Compound  Symmetry  Theory  Estimated band gap [eV]
Ga10Sb9Te20  I4mm  ML-hybrid DFT (HSE06)  0.06
Li2CaC3  I4/mmm  ML-hybrid DFT (HSE06)  1.68
Sn3Pd3RuPt  P2_1/c  ML-hybrid DFT (HSE06)  0.00
Cr8Se3S9  P-1  ML-HSE06+D3  0.92
BaSr2Sb2  P-3m1  ML-HSE06 with spin-orbit coupling  1.56
Mg2BiSb4Br24F5  I4  ML-hybrid DFT (HSE06)  1.83
CaFeS2F  P4/nmm  ML-hybrid DFT (HSE06)  0.49
CsRbTa2O6  P21  ML-DD-r2SCANH with spin-orbit coupling  5.55
CuNiCoFeO4  P2_1/m  ML-hybrid DFT (HSE06)  2.14
MoNiGa  F-43m  ML-hybrid DFT (HSE06)  0.00
MgIn2S4  Cm  ML-hybrid DFT (HSE06)  1.91
NaZnInAs2  Cccm  ML-HSE06+D3  0.74